Estimated by a model fitted to DFT

{"formula": "θ-aluminum oxide", "sg": "C2/m", "case": "C(O)-S(O) complex", "xc": "ML-predicted HSE06", "remark": "shallow levels aren't counted", "(-/2-) charge transition level above the VBM [eV]": 4.86}
{"formula": "4H-SiC", "sg": "P63mc", "case": "Ag on Si's site next to a vacancy of Si", "xc": "ML-HSE06", "remark": "shallow levels aren't counted", "(-/2-) charge transition level above the VBM [eV]": 1.91}
{"formula": "ordered Hf0.5Zr0.5O2", "sg": "Pc", "case": "P(Zr)-Ta(Hf) complex, atomically ordered alloy", "xc": "ML-estimated HSE06", "remark": "shallow levels aren't counted", "(3+/2+) charge transition level above the VBM [eV]": 0.46}
{"formula": "h-boron nitride", "sg": "P6_3/mmc", "case": "N(B)-Y(B) complex", "xc": "estimated HSE06", "remark": "shallow levels aren't counted", "(2+/+) charge transition level above the VBM [eV]": 0.71}
{"formula": "HfO2", "sg": "Pca21", "case": "Ag on Hf's site next to W on Hf's site", "xc": "ML-predicted HSE06", "remark": "shallow levels aren't counted", "(7-/8-) charge transition level above the VBM [eV]": 6.07}
{"formula": "baddeleyite (zirconium dioxide)", "case": "B(Zr)-Mo(Zr) complex", "xc": "surrogate HSE06", "remark": "shallow levels aren't counted", "(3+/2+) charge transition level above the VBM [eV]": 0.39}
{"formula": "zinc oxide (ZnO)", "case": "Cu(Zn)-La(Zn) complex", "xc": "surrogate HSE06", "remark": "shallow levels aren't counted", "(+/0) charge transition level above the VBM [eV]": 2.23}
{"formula": "cubic diamond (carbon)", "case": "N(C)-Pt(C) complex", "xc": "estimated HSE06", "remark": "shallow levels aren't counted", "(+/0) charge transition level above the VBM [eV]": 1.82}